Learned estimates of DFT results for real and hypothetical materials (not first-principles results).

compound & functional & remark & interfacial work of separation [J m⁻²] \\
\hline
R-3m RbSmSe2(10-14) on P-31m CaSb2O6(10-12) & ML-r2SCAN+rVV10 & this method failed a lab check & 0.9 \\